Crystal; Functional; Remark; Result
PtSe₂(0001)/IrSb₃(110) contact; ML-r²SCAN+rVV10 with HSE06 band edges; this method failed a lab check; Φ_Bn 0.73 eV
glassy Si₀.₆Mg₀.₃₄La₀.₀₆O₀.₆₀₆N₀.₆₈₃; ML-r²SCAN+rVV10; a learned potential made the glass; energy of formation -2.02 eV per atom
amorphous Al54Hf32Y14 oxynitride with 9% N; ML-r²SCAN+rVV10; a learned potential made the glass; Young's modulus 147 GPa
Zn(101̄0)/SnO monolayer; ML-r²SCAN+rVV10; -; W_ad (unrelaxed) 0.36 J/m²